Calculated results with some random noise added

approximate DFT-HSE06 run on alpha-quartz SiO₂ [P3₂21], Hf_Si-N_O complex (remark: the host may rearrange around Hf_Si–N_O(+4); Hf_Si–N_O(+4) may not be converged; Hf_Si–N_O(+3) may not be converged) finished: transition level above valence band (+4/+3) = -0.14 eV
approximate DFT-HSE06 run on polar orthorhombic HfO₂ [Pca2₁], Sr_Hf-Ti_Hf complex finished: transition level above valence band (-3/-4) = 6.49 eV
approximate DFT-HSE06 run on AlAs, Hᵢ finished: transition level above valence band (+1/-1) = 1.14 eV
approximate DFT-HSE06 run on β-Ga₂O₃ [C2/m], C_O-Hf_Ga complex (remark: the host may rearrange around C_O–Hf_Ga(+2)) finished: transition level above valence band (+2/+1) = 2.05 eV